# Values estimated by a neural network (not first-principles results)

ML-r2SCAN+rVV10 run on a-Se₆₃Te₂₂Bi₁₅ (remark: a learned potential made the glass) finished: density = 5.30 g/cm³
ML-r2SCAN+rVV10 run on a-Nb₂O₅-TeO₂ (molar ratio 38.9:61.1) (remark: a learned potential made the glass) finished: density = 4.86 g/cm³
ML-r2SCAN+rVV10 run on amorphous Ge29Te43Se28 (remark: a learned potential made the glass) finished: density = 4.94 g/cm³
ML-r2SCAN+rVV10 run on amorphous Zr55Y31La14 oxide (remark: a learned potential made the glass) finished: density = 5.52 g/cm³